Rough figures, taken from calculations and perturbed at random

Task: estimate the approximate DFT-HSE06 result for Zn on Al's site next to a vacancy of N in wurtzite AlN (P63mc).
Answer: association energy for Zn(Al)′ + v(N)•• → (Zn(Al)-v(N))• (positive if bound) 1.87 eV

Q: What does approximate DFT-HSE06 give for the C-Mg pair (C(O)–Mg(Hf)) in HfO₂ (Pca2₁, #29)?
A: The association energy for Fermi energy at mid-gap (positive if bound) is 2.64 eV.

Q: What does approximate DFT-HSE06 give for Ca on Ga's site next to Cd on Ga's site in wurtzite GaN (P63mc)?
A: The association energy for Ca(Ga)× + Cd(Ga)′ → (Ca(Ga)-Cd(Ga))′ (positive if bound) is 0.36 eV.

Task: estimate the approximate DFT-HSE06 result for F on O's site next to Sb on Ge's site in rutile GeO2 (P42/mnm).
Answer: association energy for F(O)• + Sb(Ge)• + 2 e⁻ → (F(O)-Sb(Ge))× (positive if bound) -0.04 eV

Task: estimate the approximate DFT-HSE06 result for the Ga-N pair (Ga(Sn)–N(O)) in tetragonal rutile SnO₂.
Answer: association energy for neutral defects (positive if bound) 0.2 eV

Q: What does approximate DFT-HSE06 give for the Si-Zr pair (Si(Sc)–Zr(Sc)) in cubic Sc₂O₃ (Ia3̄, #206)?
A: The ε(2+/+) − Ev is 4.13 eV.

Task: estimate the approximate DFT-r2SCAN result for Cr diffusing interstitially in zinc-blende BN (F4̄3m, #216) (neutral) (remark: At the highest saddle the closed shell isn't the lowest electronic state).
Answer: Em (3D) 4.52 eV

Q: What does approximate DFT-HSE06 give for Co diffusing interstitially in tetragonal TiSrO₃ (I4/mcm, #140) (+3 charge state, unpaired electrons: 2) (remark: If the spin changes on the way, to 4 unpaired electrons, the barrier in HSE06 could be as low as 1.76 eV)?
A: The Em (3D) is 2.2 eV.